Ca2InGe2 (space group P4/mbm) by ML-r2SCAN meta-GGA → incompressibility 50.7 GPa
InBaCoO4 (space group C2/c) by ML-r2SCAN+U → incompressibility 98 GPa